Output of a DFT surrogate

According to ML-r2SCAN meta-GGA, La$_8$Zr$_3$Sb$_3$Te$_2$ (R3m, No. 160) has a shear modulus G of 29.8 GPa.